Estimated by a model fitted to DFT

crystal	space group	system	functional	remark	result
α-quartz SiO2	P3221	Zn on Si's site next to interstitial Na	surrogate HSE06 hybrid DFT	-	binding energy Eb for (Zn_Si–Na_i)⁻¹ from Zn_Si⁻² + Na_i⁺¹ (positive means attraction) 2.64 eV
A-type La2O3	-	(Na_i–Zr_La) defect complex	ML-predicted HSE06 hybrid DFT	shallow levels aren't counted	transition level ε(-1/-2) measured down from the CBM 0.05 eV
monoclinic HfO2	P21/c	P on O's site next to Si on Hf's site	surrogate HSE06 hybrid DFT	-	binding energy Eb for (P_O–Si_Hf)⁺⁵ from P_O⁺⁵ + Si_Hf⁰ (positive means attraction) 3.09 eV
tetragonal HfSiO4	No. 141	(Sr_Si–Mn_Si) defect complex	estimated HSE06 hybrid DFT	-	binding energy Eb for (Mn_Si–Sr_Si)⁻⁴ from Mn_Si⁻² + Sr_Si⁻² (positive means attraction) -1.11 eV
beta-Si3N4	No. 176	(Te_N–Mg_Si) defect complex	ML-predicted HSE06 hybrid DFT	shallow levels aren't counted	transition level ε(+2/+1) measured from the VBM 0.99 eV
bixbyite In2O3	Ia-3	Ga on In's site next to a vacancy of O	ML-HSE06 hybrid DFT	-	binding energy Eb for (Ga_In–Vac_O)⁺² from Ga_In⁰ + Vac_O⁺² (positive means attraction) 0.49 eV
theta-Al2O3	-	(S_O–Be_Al) defect complex	surrogate HSE06 hybrid DFT	shallow levels aren't counted	transition level ε(+1/0) measured from the VBM 1.98 eV
rutile SnO2	P42/mnm	W on Sn's site next to Zn on Sn's site	surrogate HSE06 hybrid DFT	shallow levels aren't counted	transition level ε(+2/+1) measured from the VBM 0.07 eV
wurtzite BeO	No. 186	(W_Be–Mo_Be) defect complex	ML-predicted HSE06 hybrid DFT	-	binding energy Eb for Fermi energy at mid-gap (positive means attraction) 0.38 eV
MgO	-	(F_O–As_O) defect complex	ML-predicted HSE06 hybrid DFT	-	binding energy Eb for (As_O–F_O)⁰ from As_O⁻¹ + F_O⁺¹ (positive means attraction) 0.71 eV
AlAs	-	(Be_i–Ti_Al) defect complex	ML-estimated HSE06 hybrid DFT	shallow levels aren't counted	transition level ε(+3/+2) measured from the VBM 0.08 eV
bulk 2H-WS2	-	interstitial Ga diffusion, +1 charge state	estimated r2SCAN meta-GGA	-	migration barrier 1.32 eV
fluorite CeO2	-	(P_Ce–Be_Ce) defect complex	ML-predicted HSE06 hybrid DFT	shallow levels aren't counted	transition level ε(-1/-3) measured from the VBM 3.2 eV
4H-SiC	-	diffusion of the I_Si-Vac_Si complex, +1 charge state	ML-predicted r2SCAN meta-GGA	-	migration barrier 5.9 eV
Ge	-	(O_i–Li_i) defect complex	ML-HSE06 hybrid DFT	-	binding energy Eb for (Li_i–O_i)⁺¹ from Li_i⁺¹ + O_i⁰ (positive means attraction) 0.38 eV
GaN	P63mc	Zr migration by the vacancy mechanism, wurtzite, on Ga's site, paired with a vacancy of Ga, charge -2	ML-r2SCAN meta-GGA	-	migration barrier 2.39 eV
monoclinic ZrO2	P21/c	Be on Zr's site next to N on O's site	ML-HSE06 hybrid DFT	-	binding energy Eb for (Be_Zr–N_O)⁺¹ from Be_Zr⁻¹ + N_O⁺² (positive means attraction) 3.5 eV
zinc-blende Si0.5Ge0.5	-	(N_i–W_Ge) defect complex, compositionally ordered alloy	ML-estimated HSE06 hybrid DFT	-	binding energy Eb for (W_Ge–N_i)⁻¹ from W_Ge⁰ + N_i⁻¹ (positive means attraction) 0.83 eV
rutile TiO2	-	(Ni_i–Te_O) defect complex	ML-estimated HSE06 hybrid DFT	-	binding energy Eb for Fermi level at the host's own trapped hole's level (positive means attraction) -0.5 eV
rock-salt TaC	-	diffusion of the Ag_C-Vac_C complex	estimated r2SCAN meta-GGA	-	migration barrier 4.04 eV
ordered crystalline InGaZnO4	-	interstitial As diffusion, +5 charge state	ML-r2SCAN meta-GGA	-	migration barrier 1.93 eV
sinoite (Si2N2O)	-	(Mn_i–Be_Si) defect complex	surrogate HSE06 hybrid DFT	shallow levels aren't counted	transition level ε(+2/+1) measured from the VBM 0.62 eV
monoclinic ordered Hf0.5Zr0.5O2	No. 7	(Y_Zr–Sc_Hf) defect complex, compositionally ordered alloy	ML-predicted HSE06 hybrid DFT	-	binding energy Eb for (Sc_Hf–Y_Zr)⁺¹ from Sc_Hf⁺¹ + Y_Zr⁰ (positive means attraction) 0.93 eV
zinc-blende ZnS	F-43m	Sn on Zn's site next to Ta on Zn's site	surrogate HSE06 hybrid DFT	-	binding energy Eb for (Sn_Zn–Ta_Zn)⁻¹ from Sn_Zn⁰ + Ta_Zn⁻¹ (positive means attraction) 0.64 eV